Machine-learning estimates for possibly hypothetical materials (not calculations)

(110)-oriented RaKBP2O8 surface (No. 9); ML-DFT-r2SCAN; ionization potential: 5.86 eV
(100)-oriented Ag2BaSiS4 surface (No. 23); ML-r2SCAN+rVV10; ionization potential: 5.27 eV
GeMoO4 (C2/c), (010) surface; ML-DFT-r2SCAN; ionization potential: 6.19 eV
(11-20)-oriented ZrSrO3 surface (No. 160); ML-DFT-r2SCAN; ionization potential: 6.05 eV
(10-10)-oriented Co2Mg3Cs3Br13 surface (No. 194); ML-r2SCAN+rVV10; ionization potential: 5.77 eV
KSiTe (Fm-3), (312) surface; ML-r2SCAN+rVV10; ionization potential: 3.81 eV
Cu4Sr4NiO9 (C2/m), (80-1) surface; ML-DFT-r2SCAN; ionization potential: 3.98 eV
(001)-oriented Sn3Ti4CaO12 surface (No. 99); ML-r2SCAN+rVV10; ionization potential: 5.02 eV
(131)-oriented Mo4GaAl2Se11 surface (No. 63); ML-r2SCAN+rVV10; ionization potential: 5.13 eV
(011)-oriented FeLiSiO4 surface (No. 20); ML-DFT-r2SCAN; ionization potential: 6.30 eV
(010)-oriented MnMg3Te4 surface (No. 5); ML-DFT-r2SCAN; ionization potential: 5.89 eV
BaTiO3 (Pm-3m), (110) surface; ML-r2SCAN+rVV10; ionization potential: 6.27 eV
MoO3 (P63), (11-20) surface; ML-r2SCAN+U; ionization potential: 8.44 eV
(100)-oriented Ag4SeO4W surface (No. 198); ML-DFT-r2SCAN; ionization potential: 6.01 eV
(010)-oriented CdTmCsSe3 surface (No. 63); ML-r2SCAN+rVV10 (remark: 4f levels left out); ionization potential: 3.02 eV
RaHfO3 (Pm-3m), (211) surface; ML-DFT-r2SCAN; ionization potential: 5.47 eV